{"formula": "AlCdRbH6", "sg": "Pnma", "xc": "ML-r2SCAN meta-GGA", "estimated change in the smallest direct energy gap per unit volumetric strain [eV]": -0.99}